Q: What does ML-HSE06 hybrid DFT give for CoF₆MgMn (P4₂nm, no. 102)?
A: The estimated bandgap is 4.9 eV.